{"formula": "Sc₂La₂C₃", "sg": "C2/m, monoclinic", "xc": "ML-DFT-r2SCAN", "heat of formation [eV/atom]": -0.36}
{"formula": "AgPH₃Pd₇", "sg": "P31m, trigonal", "xc": "ML-DFT-r2SCAN", "heat of formation [eV/atom]": -0.16}
{"formula": "La₂AsSe₂", "sg": "I4̄3m, cubic", "xc": "ML-r2SCAN+D4", "heat of formation [eV/atom]": -2.01}
{"formula": "VLi₂F₆", "sg": "P2₁/c, monoclinic", "xc": "ML-r2SCAN+U", "heat of formation [eV/atom]": -3.13}
{"formula": "MnRuZrHf", "sg": "Fmmm, orthorhombic", "xc": "ML-DFT-r2SCAN", "heat of formation [eV/atom]": -0.34}
{"formula": "BiInGdSb", "sg": "P2₁/m, monoclinic", "xc": "ML-r2SCAN+rVV10", "heat of formation [eV/atom]": -0.64}
{"formula": "Ta3NbAu", "sg": "Pnma", "xc": "ML-DFT-r2SCAN", "heat of formation [eV/atom]": -0.05}
{"formula": "ZrLa₇", "sg": "Fm3̄m, cubic", "xc": "ML-DFT-r2SCAN", "heat of formation [eV/atom]": 0.09}